Surrogate-model predictions

crystal & functional & remark & work of separation [J/m²] \\
\hline
Fe3Si(100) covered by PaAs(100) & ML-estimated r2SCAN+rVV10 & - & 3.89 \\
C2/m TaAs2(10-1) on Fm-3m Rb2O(100) & ML-estimated r2SCAN+rVV10 & this method failed a lab check: work of separation & 0.59 \\
Ir(111)/Sn-terminated Zr2SnC(0001) & ML-estimated r2SCAN+rVV10 & this method has passed no lab check, and failed one on pairs that react & 3.81 \\
BaZrN2(001) covered by Mo2N(001) & ML-estimated r2SCAN+rVV10 & this method failed a lab check: work of separation & 0.92 \\